Rough figures, taken from calculations and perturbed at random

Q: What does approximate HSE06 give for Ti substituting for Ga as a nearest neighbour of the O_i defect in beta-Ga2O3 (C2/m)?
A: The charge-conserving binding energy for Ti_Ga(+1) + O_i(+1) → Ti_Ga–O_i(+2) is -0.76 eV.

Q: What does approximate HSE06 give for a nearest-neighbor pair of a Sn atom occupying a Si site and Sn substituting for Si in α-quartz SiO2?
A: The defect-pair binding energy for Sn_Si(-1) + Sn_Si(0) → Sn_Si–Sn_Si(-1) is 0.32 eV.

Task: estimate the approximate HSE06 result for a complex of substitutional Si on the Hf sublattice and Si at a Hf site in polar orthorhombic HfO2 (Pca21).
Answer: binding energy (positive if they attract) (Fermi level at mid-gap) 0.65 eV

Task: estimate the approximate HSE06 result for the Al-on-Zr substitution immediately neighbouring an extra H atom between lattice sites in monoclinic ZrO2 (P21/c).
Answer: equilibrium binding energy at the conduction band's bottom 0.23 eV

Task: estimate the approximate HSE06 result for a complex of Ca replacing an Y atom and Ca on the Y site in cubic Y2O3 (Ia-3).
Answer: binding energy (attraction positive) for Ca_Y(-1) + Ca_Y(-1) → Ca_Y–Ca_Y(-2) -0.25 eV

Task: estimate the approximate HSE06 result for a nearest-neighbor pair of a nitrogen atom at an interstitial site and a nitrogen interstitial in 4H-SiC (P63mc) (remark: the host may rearrange around N_i–N_i(+2); N_i can rearrange into a lower defect).
Answer: binding energy for N_i(+1) + N_i(+1) → N_i–N_i(+2) 3.9 eV